None of the values below was calculated or measured; each is a machine-learned estimate of what the named method would yield. Some random noise has been added.

The value we adopt for the surrogate DFT-r2SCAN best-site segregation energy of an extra Al atom between lattice sites placed at the PtGe2 (CaCl2 type)-on-Si(100) interface (remark: an idealized interface) is about -3.2 eV.
Modelling the Ni_i defect at the interface of EuSi2 on Si(110) (remark: an idealized interface) with surrogate DFT-r2SCAN, one finds that the dopant segregation energy is -2.4 eV.
When the Se_Si substitutional defect at the Pt2Si/Si(110) interface (remark: an idealized interface) is treated with surrogate DFT-r2SCAN, the bulk-to-interface transfer energy (dopant energy at the best interface site minus that in the semiconductor) is -1.7 eV.
The dopant segregation energy obtained with surrogate DFT-r2SCAN for substitutional Bi where Tl meets Ge(111) (remark: an idealized interface) is about -1.7 eV.
This section concerns a single Nb interstitial at an interface site in the Pt7Cu (relaxed from COD 9017665)/Si(110) stack (remark: an idealized interface), whose solute segregation energy (energy with the dopant at its preferred interface site less that with it in the semiconductor) in surrogate DFT-r2SCAN is -2.28 eV.
Estimated interface segregation energy (referenced to the dopant inside the semiconductor, negative if the best interface site attracts it) for substitutional B on the Ge site at the EuSi2 (ThSi2 type)/Ge(110) interface (remark: an idealized interface) (surrogate DFT-r2SCAN): -0.94 eV.
Here the best-site segregation energy (interface minus semiconductor interior) for the W5Si3/Si(111) interface with one Be atom in place of a host Si atom (remark: an idealized interface) is given by surrogate DFT-r2SCAN as about -1.82 eV.
